Estimates for ideal, clean interfaces

With ML-predicted r2SCAN+rVV10, we obtain for Mo₂N(100) on top of Ti(0001) an interfacial work of separation of 5 J/m^2.

With ML-predicted r2SCAN+rVV10, we obtain for NiSi(111) with a Sc(0001) overlayer (remark: this method has passed no lab check, and failed one on pairs that react) an interfacial work of separation of 4 J/m^2.

Calculations on VTc(110) on top of ZrB₁₂(110) with ML-predicted r2SCAN+rVV10 yield an interfacial work of separation of 5.8 J/m^2.

With ML-predicted r2SCAN+rVV10, we obtain for PdAs₂(100) on top of CrB(010) an interfacial work of separation of 3.08 J/m^2.

Calculations on Si₂N₂O(100) on top of Te₂O₅(001) with ML-predicted r2SCAN+rVV10 yield an interfacial work of separation of 3.44 J/m^2.

With ML-predicted r2SCAN+rVV10, we obtain for CuZn(110) on ZrN(110) (rock salt structure) (remark: this method has passed no lab check, and failed one on pairs that react) an interfacial work of separation of 2.59 J/m^2.

With ML-predicted r2SCAN+rVV10, we obtain for YZn(110) on top of GaPO₄(101̄0) (remark: this method failed a lab check: work of separation) an interfacial work of separation of 1.99 J/m^2.

Calculations on Zr₅Te₄(110) on top of trigonal Si₃N₄(101̄0) with ML-predicted r2SCAN+rVV10 (remark: this method failed a lab check: work of separation) yield an interfacial work of separation of 1.74 J/m^2.

With ML-predicted r2SCAN+rVV10, we obtain for CuS₂(110) on top of Ni₂B(101) an interfacial work of separation of 2.4 J/m^2.

With ML-predicted r2SCAN+rVV10, we obtain for P63/mmc Hf(10-10) on Pmn21 Ag3PSe4(010) (remark: this method failed a lab check: work of separation) an interfacial work of separation of 2.88 J/m^2.

Calculations on Dy(0001) on top of ThNiSn(110) with ML-predicted r2SCAN+rVV10 (remark: this method failed a lab check: work of separation) yield an interfacial work of separation of 2.46 J/m^2.

With ML-predicted r2SCAN+rVV10, we obtain for ZrRu(100) on top of WS₂(0001) (remark: this method failed a lab check: work of separation) an interfacial work of separation of 1.9 J/m^2.